Task: estimate the ML-r2SCAN shifted to the HSE06 gap result for Al$_2$CS [Pna2$_1$].
Answer: efficiency of an ideal solar cell 0.5 μm thick by direct absorption 0.0 %